{"compound": "cubic Pb2B2S5", "space_group": "Fm-3m, #225", "method": "ML-DFT-r2SCAN", "m_h* [m0]": 1.3}
{"compound": "monoclinic CoSrF5", "space_group": "C2/c, #15", "method": "ML-r2SCAN+U", "m_h* [m0]": 11}
{"compound": "C9H4Ag2F2O3", "space_group": "C2/c", "method": "ML-r2SCAN+rVV10", "m_h* [m0]": 4}
{"compound": "Cs2LiAlP2", "space_group": "Ibam", "method": "ML-r2SCAN+rVV10", "m_h* [m0]": 1.2}
{"compound": "trigonal Bi5Fe3Sc2O15", "space_group": "P3c1, #158", "method": "ML-r2SCAN+U", "m_h* [m0]": 3.0}
{"compound": "hexagonal Cr2Rb3O7Cl", "space_group": "P6_3/mmc, #194", "method": "ML-DFT-r2SCAN", "m_h* [m0]": 14}
{"compound": "triclinic Zr2SrGe2IF11", "space_group": "P-1, #2", "method": "ML-DFT-r2SCAN", "m_h* [m0]": 3.0}
{"compound": "orthorhombic Rh2Cr9Tl4O36", "space_group": "Pbcn, #60", "method": "ML-r2SCAN+U", "m_h* [m0]": 9}
{"compound": "K2BaCeF8", "space_group": "Pnma", "method": "ML-DFT-r2SCAN", "m_h* [m0]": 15}
{"compound": "C10H13IO5", "space_group": "P-1", "method": "ML-r2SCAN+rVV10", "m_h* [m0]": 7}
{"compound": "orthorhombic V2LiO5", "space_group": "Pmn2_1, #31", "method": "ML-r2SCAN+U", "m_h* [m0]": 11}
{"compound": "rhombohedral ordered Rb0.625K0.375H", "space_group": "R-3m, #166", "method": "ML-r2SCAN+rVV10", "m_h* [m0]": 1.2}
{"compound": "Bi6Mo4Se5S10O50", "space_group": "C2/c", "method": "ML-DFT-r2SCAN", "m_h* [m0]": 15}
{"compound": "SnTeSe", "space_group": "Cc", "method": "ML-r2SCAN+rVV10", "m_h* [m0]": 0.8}
{"compound": "monoclinic PbNi2Ba3O6", "space_group": "C2/m, #12", "method": "ML-r2SCAN+U", "m_h* [m0]": 2.3}
{"compound": "NaNbO3", "space_group": "Pnma", "method": "ML-DFT-r2SCAN", "m_h* [m0]": 3}